Machine-learning estimates, not calculations

formula & functional & remark & W$_{sep}$ [J/m2] \\
\hline
Ta$_2$B(101) [I4/mcm]/Ti$_2$InN(10$\bar{1}$0) [P6$_3$/mmc] & estimated r²SCAN+rVV10 & - & 2.56 \\
P63/mmc Ru(0001) on F-43m CdS(111)B & estimated r²SCAN+rVV10 & this method failed a lab check: work of separation & 2.69 \\
tungsten carbide-type MoC(10$\bar{1}$1) covered by Ca(111) & estimated r²SCAN+rVV10 & this method has passed no lab check, and failed one on pairs that react & 2.35 \\
TiSi(001) [Pnma]/K$_2$SnCl$_6$(110) [Fm$\bar{3}$m] & estimated r²SCAN+rVV10 & this method failed a lab check: work of separation & 0.87 \\
Au(100) [Fm$\bar{3}$m]/SnSe(010) [Cmcm] & estimated r²SCAN+rVV10 & this method failed a lab check: work of separation & 1.23 \\
I4/m Hf5Te4(100) on Pm-3m RuAl(111) & estimated r²SCAN+rVV10 & - & 3.47 \\
Sr-terminated cubic perovskite-type SrVO$_3$(001) covered by Ir(111) & estimated r²SCAN+rVV10 & this method has passed no lab check, and failed one on pairs that react & 1.5 \\
WSi$_2$(001) [I4/mmm]/Sb$_2$Te(0001) [P$\bar{3}$m1] & estimated r²SCAN+rVV10 & - & 0.97 \\
Mo$_3$B$_2$(201) [P4/mbm]/CoSn$_2$(101) [I4/mcm] & estimated r²SCAN+rVV10 & - & 3.3 \\
R-3m Ba3P2O8(0001) on P-4m2 Ga2AsP(100) [zincblende (110)] & estimated r²SCAN+rVV10 & - & 0.34 \\
Si-terminated W5Si3-type W$_5$Si$_3$(110) covered by In(101) & estimated r²SCAN+rVV10 & this method has passed no lab check, and failed one on pairs that react & 1.46 \\
LaRu$_2$(111) [Fd$\bar{3}$m]/Re(10$\bar{1}$0) [P6$_3$/mmc] & estimated r²SCAN+rVV10 & - & 3.46 \\
TiGa$_3$(112) [I4/mmm]/YSi(001) [Cmcm] & estimated r²SCAN+rVV10 & - & 2.08 \\
Au(111) on MgWO4(−111) (wolframite structure) & estimated r²SCAN+rVV10 & this method failed a lab check: a work of adhesion's change between two substrates & 0.5 \\
TiRu(100) [Pm$\bar{3}$m]/LaS(100) [Fm$\bar{3}$m] & estimated r²SCAN+rVV10 & - & 2.55 \\
Zn(0001) on TiO2(001) (brookite structure) & estimated r²SCAN+rVV10 & this method failed a lab check: a work of adhesion's change between two substrates & 0.68 \\
Pm-3m MgAu(100) on I4/mcm Zr2Ni(211) & estimated r²SCAN+rVV10 & - & 3.06 \\
Sc$_2$C(01$\bar{1}$1) [P$\bar{3}$m1]/TaC(100) [Fm$\bar{3}$m] & estimated r²SCAN+rVV10 & - & 3.39 \\
Fm-3m Co2MnAl(111) on Pm-3m ZrIr3(100) & estimated r²SCAN+rVV10 & - & 5.7 \\
Ru$_2$Si(001) [Pnma]/BaPd(111) [Cmcm] & estimated r²SCAN+rVV10 & - & 2.23 \\
P4132 Nb3Al2C(100) on I41/amd WB(001) & estimated r²SCAN+rVV10 & - & 4.14 \\
FePt(001) [P4/mmm]/Li$_2$AgSb(110) [F$\bar{4}$3m] & estimated r²SCAN+rVV10 & this method failed a lab check: work of separation & 2.55 \\
HfH$_2$(101) [I4/mmm]/NiB(110) [Cmcm] & estimated r²SCAN+rVV10 & - & 3.4 \\
Y$_5$Ge$_3$(10$\bar{1}$0) [P6$_3$/mcm]/RuAl(100) [Pm$\bar{3}$m] & estimated r²SCAN+rVV10 & - & 4.34 \\